sodium in aluminum at 750 K
functional: ML-r2SCAN
ΔG_seg at grain boundaries: -0.77 eV

SrAg2SiS4 in #23, Si-site Al (Al_Si)
functional: ML-HSE06
remark: further charges may be stable
(0/−) charge transition level above the VBM: 0.00 eV

Rb3Ac2AuS4 in #1, (02-1) surface
functional: ML-r2SCAN+rVV10
specific surface energy: 0.45 J m-2

Sc3CrC3 in Cmcm
functional: ML-PBEsol
E_form: -0.51 eV atom⁻¹

La3AlSiBiAs2 in P31m
functional: ML-r2SCAN+rVV10
estimated band gap: 0.00 eV

WS2 in P63/mmc, F on S's site, in the growth that favours it most
functional: ML-r2SCAN+rVV10 with HSE06 band edges
remark: further charges may be stable
formation energy (E_F = E_g/2): 1.83 eV

Mg5Au2P in #140, neutral P vacancy (V_P), P-rich
functional: ML-r2SCAN
ΔE_f: 2.42 eV

Ge16Si20Te64 glass
functional: ML-HSE06
remark: a learned potential made the glass
estimated band gap E_g excluding band-tail states: 1.49 eV